Machine-learning estimates, not calculations

When pentatitanium trisilicide (10-10)/RbHoSe2(10-14) is calculated with estimated r²SCAN+rVV10 (remark: this method failed a lab check: work of separation), the work of separation is 1.5 J/m². We ran estimated r²SCAN+rVV10 on niobium phosphide (001)/ZrIr3(111) and found that its work of separation is 4.9 J/m². When titanium ditelluride (0001)/palladium(111) is calculated with estimated r²SCAN+rVV10, the work of separation is 1.7 J/m². We ran estimated r²SCAN+rVV10 on nickel nitride (0001)/molybdenum trioxide (100) (remark: this method failed a lab check: work of separation) and found that its work of separation is 1.4 J/m². When ceria(111)/silica(110) [I-42d] is calculated with estimated r²SCAN+rVV10, the work of separation is 2.1 J/m². We ran estimated r²SCAN+rVV10 on ThNi2(10-10)/manganese antimonide (10-10) and found that its work of separation is 3 J/m². When yttrium oxide (110)/lanthanum gallate (001) is calculated with estimated r²SCAN+rVV10, the work of separation is 1.7 J/m². When tetragonal barium titanate (100)/aluminum phosphide (110) is calculated with estimated r²SCAN+rVV10, the work of separation is 1.1 J/m². When cesium lead fluoride (100)/rhombohedral gallium oxide (10-11) is calculated with estimated r²SCAN+rVV10, the work of separation is 1.2 J/m². When copper(I) chloride (111)A/neodymium oxide (0001) is calculated with estimated r²SCAN+rVV10, the work of separation is 0.6 J/m². When platinum silicide (101)/BaMg2Sb2(0001) is calculated with estimated r²SCAN+rVV10 (remark: this method failed a lab check: work of separation), the work of separation is 1.6 J/m². When I41md NbP(101) on P63/mmc Pt2B(0001) is calculated with estimated r²SCAN+rVV10, the work of separation is 3.4 J/m². We ran estimated r²SCAN+rVV10 on aluminum diboride (10-12)/YMg(100) and found that its work of separation is 3.3 J/m². When tin monosulfide (100)/silicon carbide (110) [F-43m] is calculated with estimated r²SCAN+rVV10, the work of separation is 1.5 J/m². When Pd3S(111)/silver indium oxide (11-20) is calculated with estimated r²SCAN+rVV10 (remark: this method failed a lab check: work of separation), the work of separation is 1.6 J/m². When tin(101)/rhodium monotelluride (10-10) is calculated with estimated r²SCAN+rVV10, the work of separation is 1.3 J/m².